Calculated results with some random noise added

Crystal & Symmetry & Case & Functional & Remark & Result \\
\hline
4H-SiC & - & B on C's site next to interstitial F & approximate HSE06 & B_C–F_i(+4) may not be converged & pair binding energy for a Fermi level at the valence band's top 2.89 eV \\
monoclinic HfO2 & - & complex of a Sc_Hf substitution and Ta in place of one Hf atom & approximate HSE06 & - & position of the 0/-1 level above the VBM 4.41 eV \\
bixbyite Y2O3 & - & nearest-neighbor pair of a H_i interstitial and a nitrogen atom occupying an oxygen site & approximate HSE06 & the host may rearrange around N_O–H_i(+5); N_O–H_i(+5) may not be converged & thermodynamic charge transition level (+5/+4) from the valence band 0.97 eV \\
wurtzite BeO & - & O vacancy & approximate HSE06 & - & thermodynamic +2/+1 level above the valence band 4.02 eV \\
ZrSiO4 & I41/amd & V_Zr defect next to an extra H atom between lattice sites & approximate HSE06 & the host may rearrange around v_Zr–H_i(0); the host may rearrange around v_Zr(0) & binding energy with pair and constituents neutral 5.69 eV \\
zinc-blende GaAs & - & one Te atom in place of a host As atom and In occupying one Ga site side by side & approximate HSE06 & - & binding energy when E_F lies at the valence band's top 0.03 eV \\
wurtzite GaN & - & nearest-neighbor pair of a Li atom at an interstitial site and In in place of one Ga atom & approximate HSE06 & - & binding energy (positive if they attract) (In_Ga(0) + Li_i(+1) → In_Ga–Li_i(+1)) 0.11 eV \\
Si & - & F_int with charge +1, diamond-cubic & approximate HSE06 & At the lowest form or the saddle a carrier is only weakly bound, and spreads over much of the supercell & energy barrier for diffusion (excluding formation) (in all three dimensions) 2.34 eV \\